# Values estimated by a neural network for known or invented materials (not first-principles results)

[ML-HSE06] CdGaSbSe (space group R3m): high-frequency dielectric constant = 9